Estimated by a model fitted to DFT

Within estimated r2SCAN+rVV10, tetragonal Zr5Te4(100) on orthorhombic Sr3P4(010) (remark: this method failed a lab check: work of separation) is found to have a W_sep of 0.7 J/m2. CsCl-type TiTc(111) on cubic ZnS(110) was studied in estimated r2SCAN+rVV10 (remark: this method failed a lab check: work of separation), where its W_sep equals 2.3 J/m2.